Estimates from a network trained on simulations for materials that may not exist (not simulated directly)

compound & theory & remark & unrelaxed work of separation [J m-2] \\
\hline
crystalline Mo3AlC4 on a HfO2 substrate & ML-r2SCAN & a learned potential made the glass & 2.0 \\
Ca3Pt on a ZrO2 substrate & ML-r2SCAN & a learned potential made the glass & 2.9 \\